Estimates for ideal, clean interfaces

crystal	functional	remark	result
film of cubic LuPd(110) on tetragonal iron platinum (100)	ML-r²SCAN+rVV10	-	work of interfacial separation 3.61 J m⁻²
film of β-Mo2N(001) on ZrSi2-type hafnium digermanide (001)	ML-r²SCAN+rVV10	-	work of interfacial separation 2.66 J m⁻²
film of C15 ZrW2(111) on fcc platinum(111)	ML-r²SCAN+rVV10	-	work of interfacial separation 6.22 J m⁻²
I4/mmm VNi3(112) on Fm-3m Au(111)	ML-r²SCAN+rVV10	-	work of interfacial separation 3.42 J m⁻²
film of hexagonal cadmium sulfide (11-20) on antiperovskite Sr3BiN(110)	ML-r²SCAN+rVV10	-	work of interfacial separation 1.21 J m⁻²
film of orthorhombic nickel monosilicide (111) on hexagonal vanadium diboride (10-12)	ML-r²SCAN+rVV10	-	work of interfacial separation 4.38 J m⁻²
film of hexagonal dysprosium(0001) on tetragonal zirconium monosulfide (001)	ML-r²SCAN+rVV10	-	work of interfacial separation 1.81 J m⁻²
I-4 Zr3Te(101) on I41/amd ScPO4(100)	ML-r²SCAN+rVV10	this method failed a lab check: work of separation	work of interfacial separation 1.22 J m⁻²
film of cubic scandium antimonide (100) on tetragonal lanthanum oxychloride (001)	ML-r²SCAN+rVV10	this method failed a lab check: work of separation	work of interfacial separation 0.82 J m⁻²
film of cubic SiGe(110) on PbFCl-type neodymium oxychloride (001)	ML-r²SCAN+rVV10	-	work of interfacial separation 0.35 J m⁻²
Pnma TiSi(001) on Pnma PdSi(101)	ML-r²SCAN+rVV10	-	work of interfacial separation 2.47 J m⁻²
film of cobalt aluminide (110) on sodium oxide (110) (antifluorite type)	ML-r²SCAN+rVV10	this method failed a lab check: a work of adhesion's change between two substrates	work of separation (WoS) 1.27 J m⁻²